Estimates, from a fitted model

compound | ML-estimated formation enthalpy [eV/atom]
Dy3F15O3Rb6Rh2, -3.09
InSe2, -0.47
AlSrGeFO4, -3.08
Tl4Bi2O9, -0.95
NaBiH4, 0.02
Se8Zn7, -0.84
ZnAl2EuCl10, -1.99
BiI0.67Br0.33 [C2/m], -0.38
SrCl2O6, -0.87
NdRb3F6 [Pbcm], -3.51
WK4O12, -1.23
TlScF6, -3.08
Dy2Te4S11, -0.65
Ge3N5, -0.02
Cr7B3, -0.30
Sr3Sb2 (tristrontium diantimonide), -1.14
AsZn2, -0.17
HfAl1.3Zn1.7, -0.44
CdTm2Cs4Cl12, -2.39
CuBSe4, -0.20
Pb0.996S0.976Cl0.0028I0.0252, -0.51
AuS (gold monosulfide), -0.04
Mn3As, -0.24
Ce0.2Gd0.8Te1.95, -1.36
Ti1.16Mg0.84N2, -1.58
Al1.01Ga0.99O3, -2.88
NiPd7, -0.02
Hg3Eu, -0.46
In2Se3S9, -0.25
Li3KSe2O8, -1.65
FeZr, -0.19
Cs2KReSe4S, -0.93